# Neural-network predictions for possibly hypothetical materials (not simulated directly)

HfIr2Si (010) surface (Cmcm) | ML-DFT (r2SCAN) | surface energy γ 2.27 J/m2
AlSb5 (10-10) surface (P6/mmm) | ML-DFT (r2SCAN) | surface energy γ 0.26 J/m2
MgBe4CN2 (02-21) surface (R-3m) | ML-DFT (r2SCAN) | surface energy γ 1.39 J/m2
In2Fe4Cu2NiO12 (110) surface (P4122) | ML-r²SCAN+U | surface energy γ 1.31 J/m2
Ba2HgFeO6 (01-18) surface (R-3m) | ML-DFT (r2SCAN) | surface energy γ 0.49 J/m2
LiAg15Sc16Se8Te24 (1-10) surface (P1) | ML-DFT (r2SCAN) | surface energy γ 0.39 J/m2
Pt3MgB (01-18) surface (R-3m) | ML-DFT (r2SCAN) | surface energy γ 1.50 J/m2
V2O5 (vanadium pentoxide) (P42/mbc), (100) surface | ML-DFT (r2SCAN) | surface energy γ 0.28 J/m2
Sr3Be2Zn5In8IrRh12 (0001) surface (R-3m) | ML-DFT (PBEsol) | surface energy γ 1.04 J/m2
LaAl3O6 (10-2) surface (P21/c) | ML-DFT (r2SCAN) | surface energy γ 1.25 J/m2
Bi3Sr2O2 (100) surface (C2/m) | ML-r²SCAN+rVV10 | surface energy γ 0.44 J/m2
Cd3ZnO4 (100) surface (Cmmm) | ML-DFT (r2SCAN) | surface energy γ 0.70 J/m2
Ti8O2N5 (001) surface (Immm) | ML-DFT (PBEsol) | surface energy γ 1.53 J/m2
Ti5Mn2Sn (311) surface (Fmmm) | ML-DFT (r2SCAN) | surface energy γ 1.72 J/m2
Sc3PdGa2 (Cmcm), (113) surface | ML-DFT (r2SCAN) | surface energy γ 1.35 J/m2
Pb2IO2(SeO3)2Cl (100) surface (P21) | ML-DFT (r2SCAN) | surface energy γ 0.26 J/m2
Ti6Si2N9 (10-13) surface (P-3m1) | ML-DFT (r2SCAN) | surface energy γ 1.76 J/m2
InCdBi2 (001) surface (I4/mmm) | ML-r²SCAN+rVV10 | surface energy γ 0.44 J/m2
TlTmMo2O8 (10-10) surface (P-3m1) | ML-DFT (r2SCAN) | surface energy γ 0.42 J/m2
half-Heusler MnAuSn (311) surface | ML-DFT (r2SCAN) | surface energy γ 1.06 J/m2
Mo2Ga3 (P63/mmc), (0001) surface | ML-DFT (PBEsol) | surface energy γ 1.52 J/m2
InAsS3 (20-1) surface (Cm) | ML-DFT (r2SCAN) | surface energy γ 0.13 J/m2
Rb3NaCr2O8 (10-11) surface (P-3m1) | ML-r²SCAN+rVV10 | surface energy γ 0.40 J/m2
K3Y3Ag2As6Au4 (12-32) surface (R3) | ML-r²SCAN+rVV10 | surface energy γ 0.78 J/m2